Rough figures, taken from calculations and perturbed at random.

Approximate hybrid DFT (HSE06) | Mg on Si's site next to interstitial F in 4H-SiC (P63mc) | binding energy (positive if they attract) (between neutral defects) | 3.16 eV
For a system consisting of Li on Ga's site next to Zr on Ga's site in β-Ga2O3 (C2/m), the approximate hybrid DFT (HSE06) binding energy (positive if they attract) (between neutral defects) is about 3.55 eV.
Turning to B on Si's site next to Sn on Si's site in diamond cubic Si (Fd-3m), the approximate hybrid DFT (HSE06) binding energy (positive if they attract) (between neutral defects) amounts to about -0.2 eV.
Approximate hybrid DFT (HSE06) binding energy (positive if they attract) (between neutral defects) for P on N's site next to interstitial Li in wurtzite GaN (P63mc): 0.4 eV.
Within approximate hybrid DFT (HSE06), the binding energy (positive if they attract) (between neutral defects) for a H_{i}-H_{i} pair in indium phosphide comes to 2.13 eV.
